Calculated results with some random noise added

Formula & Space group & System & Functional & Remark & Result \\
\hline
bixbyite Sc2O3 & - & Zr on Sc's site next to interstitial H & approximate HSE06 & - & ε(0/-2) referenced to the valence band edge 5.47 eV \\
α-quartz SiO2 & - & fluorine in place of one oxygen atom paired with germanium in place of one silicon atom & approximate HSE06 & - & complex binding energy, F_O(+1) + Ge_Si(0) → F_O–Ge_Si(+1) 0.1 eV \\
HfO2 & Pca21 & Sc_Hf-Sc_Hf complex & approximate HSE06 & the host may rearrange around Sc_Hf–Sc_Hf(+1) & +1/0 ionization level above the VBM 0.69 eV \\
zinc-blende SiGe & - & Ga_Si-Ga_Si complex, an ordered alloy & approximate HSE06 & - & energy released by the reaction Ga_Si(-1) + Ga_Si(-1) → Ga_Si–Ga_Si(-2) -0.32 eV \\
β-Ga2O3 & - & F replacing an O atom paired with a Zn atom occupying a Ga site & approximate HSE06 & - & binding energy (positive if they attract) (Fermi level at mid-gap) 0.68 eV \\
quartz-type GeO2 & - & Y_Ge-H_i pair & approximate HSE06 & the host may rearrange around Y_Ge–H_i(+2); Y_Ge can rearrange into a lower defect; the host may rearrange around Y_Ge(+1) & fixed-charge binding energy (q = +2) 0.75 eV \\
4H-SiC & - & P_C substitutional defect and substitutional Cl on the C site on neighbouring sites & approximate HSE06 & - & transition level above valence band (+3/+2) 1.6 eV \\
wurtzite BeO & P63mc & Li_Be-V_Be pair & approximate HSE06 & Li_Be–v_Be can rearrange into a lower defect & binding energy (positive if they attract) (between neutral defects) 1.33 eV \\
h-BN & P63/mmc & single B atom replacing N paired with substitutional B on the N site at nearest-neighbour distance & approximate HSE06 & B_N(+1) may not be converged & binding energy at E_F = the valence band's top 2.92 eV \\
bulk 2H-WSe2 & - & vacant tungsten site beside molybdenum in place of one tungsten atom & approximate HSE06 & - & binding energy (positive if they attract) (Mo_W(0) + v_W(0) → Mo_W–v_W(0)) 0.31 eV \\
bixbyite In2O3 & Ia-3 & Si_In substitution paired with an O interstitial & approximate HSE06 & - & location of ε(+2/+1) above the valence band edge 0.71 eV \\
monoclinic ZrO2 & P21/c & N at an O site beside Ca on the Zr site & approximate HSE06 & the host may rearrange around Ca_Zr–N_O(0); Ca_Zr–N_O(-1) has rearranged away from the named sites; the host may rearrange around Ca_Zr–N_O(-1) & transition level for 0/-1 relative to the VBM 2.29 eV \\
crystalline InGaZnO4, with Ga and Zn ordered in rows & - & complex of F at an O site and F on the O site & approximate HSE06 & - & complex binding energy for total charge +2 -0.1 eV \\
sapphire (Al2O3) & - & C substituting for O next to C on the O sublattice & approximate HSE06 & C_O–C_O(+8) may not be converged; the host may rearrange around C_O–C_O(+8); C_O(+4) may not be converged; a level of C_O–C_O may be missing & complex binding energy, C_O(+4) + C_O(+4) → C_O–C_O(+8) -2.39 eV \\
ZnO & P63mc & arsenic migration by the interstitial mechanism, wurtzite, charge +3 & approximate r2SCAN & In r2SCAN a form with the displaced host atom further from the guest, or the host further rearranged, lies up to 0.4 eV below the lowest compact form & migration barrier (within the (0 0 1) plane) 0.36 eV \\
wurtzite GaN & - & complex of the Ca-on-Ga substitution and one Ca atom in place of a host Ga atom at nearest-neighbour separation & approximate HSE06 & - & binding energy with the Fermi level at mid-gap -0.49 eV \\
beta-Si3N4 & - & nearest-neighbour pair of B on the Si sublattice and Ti at a site normally held by Si & approximate HSE06 & - & -1/-2 level, VBM-referenced 4.45 eV \\
GaAs & F-43m & He atom at an interstitial site, q = 0, zinc-blende & approximate r2SCAN & - & migration barrier (in all three dimensions) 1.01 eV \\
HfSiO4 & I41/amd & Ti on the Hf sublattice with interstitial H as its nearest neighbour & approximate HSE06 & - & neutral-state association energy 3.27 eV \\
YF3 & Pnma & mobile interstitial Sb in the -1 charge state, orthorhombic & approximate r2SCAN & The r2SCAN search in 64 sites also met a path whose top is at only about 0.5 eV; The lowest form's or the saddle's largest moves, in the smaller cell and then in HSE06, add up to over 0.8 Å, so HSE06's value is less sure & energy barrier for diffusion (excluding formation) (within the (0 1 0) plane) 0.34 eV \\
bulk 2H-WS2 & - & C_S-C_S complex & approximate HSE06 & - & transition level for 0/-1 relative to the VBM 0.58 eV \\
silicon & - & single Cr interstitial in the first coordination shell of one In atom in place of a host Si atom & approximate HSE06 & - & +1/0 level, VBM-referenced 0.01 eV \\
rhombohedral LiTaO3 & - & +2 state of Pt atom at an interstitial site & approximate r2SCAN & - & migration barrier (in all three dimensions) 1.98 eV \\
Ag & Fm-3m & Ta(Ag) diffusing via V(Ag), fcc & approximate r2SCAN & The lowest form has the vacancy as far from the guest as the definition allows, so they may repel, and be kept together only by the definition & migration barrier (in all three dimensions) 1.25 eV \\
AlAs & F-43m & Fe migration by the vacancy mechanism, zinc-blende, on Al's site, paired with a vacancy of Al, charge -3, unpaired electrons: 5 & approximate HSE06 & - & migration barrier (in all three dimensions) 1.58 eV \\
SnO2 & - & Cu_int carrying total charge +2, rutile, unpaired electrons: 1 & approximate r2SCAN & - & rate-limiting migration barrier (along [0 0 1]) 0.11 eV \\
rutile (TiO2) & - & first-neighbour pair formed by a single O vacancy and a single Ti vacancy & approximate HSE06 & sensitive to the host's soft mode; the host may rearrange around v_O–v_Ti(+2); a lower state of v_O–v_Ti(+2) may be missing; the host may rearrange around v_O–v_Ti(+1) & ε(+2/+1) above the valence band maximum 0.28 eV \\
hexagonal La2O3 & P-3m1 & single Ge atom replacing La immediately neighbouring a single N atom replacing O & approximate HSE06 & Ge_La–N_O(+5) may not be converged; N_O(+4) may not be converged & binding energy (positive if they attract) (Ge_La(+1) + N_O(+4) → Ge_La–N_O(+5)) 0.34 eV \\
germanium & - & As_Ge-P_Ge pair & approximate HSE06 & - & energy lowering upon pairing, As_Ge(+1) + P_Ge(+1) + 2 e⁻ → As_Ge–P_Ge(0) 0.16 eV \\
wurtzite AlN & P63mc & Be on Al's site next to Ge on Al's site & approximate HSE06 & - & binding energy at E_F = mid-gap 0.89 eV \\
HfZrO4 & Pc & complex of a F_O substitution and gallium replacing a hafnium atom, an ordered alloy & approximate HSE06 & - & +1/0 level, VBM-referenced 0.71 eV \\
Rh & - & vacancy-assisted Sn on Rh sites (with V_Rh), fcc & approximate r2SCAN & - & energy barrier for diffusion (excluding formation) (in all three dimensions) 2.2 eV \\